## orthorhombic Cu3AgS4 in Pmn21, orthorhombic, neutral V_Cu center, at the Cu-rich extreme
ML-r²SCAN results
formation energy: 1.51 eV

## trigonal Sr2H3Br in P-3m1, trigonal
ML-r²SCAN results
static dielectric constant: 10.9

## monoclinic C4H12AuNSe5 in Cc, monoclinic, migration of the gold vacancy, ion charge: 1, path: the easiest
ML-r²SCAN+rVV10 on a learned potential's paths results
migration barrier: 0.63 eV

## tetragonal ordered Cd0.2Zn0.8Te in I-4m2, tetragonal, interstitial tellurium (Te_i) diffusion, path: the easiest
ML-HSE06 on a learned potential's paths results
migration barrier: 0.19 eV

## monoclinic Ba3YRhO6 in P21, monoclinic, T = 300 K
ML-r²SCAN results
isotopically pure lattice thermal conductivity: 3.6 W/(m K)

## Hf4GeSi in P4/mcc, (112) surface
ML-r²SCAN results
surface energy: 2.33 J/m²

## Pm-3m NdHg(110) on F-43m InP(110)
ML-r²SCAN+rVV10 results
remark: this method failed a lab check
work of separation: 1.76 J/m²

## Au2InNi6 in P-31m, (0001) surface
ML-RPBE results
adsorption energy of OH by RPBE: 1.17 eV

## Y2MgCoC in P4/mmm, (113) surface
ML-r²SCAN results
work function: 3.24 eV

## glassy Zr–Hf–O–N (24.6 at.% Zr, 13.8 at.% Hf, 31.4 at.% O and 30.2 at.% N)
ML-r²SCAN+rVV10 results
remark: a learned potential made the glass
formation energy: -2.67 eV/atom

## Ta7TiSiB2W2 in R3m
ML-r²SCAN results
plasma frequency: 2.80 eV

## Cd3(AsO4)2 in P21/c, Si on As's site
ML-HSE results
remark: further charges may be stable
transition level above valence band (0/-1): 1.01 eV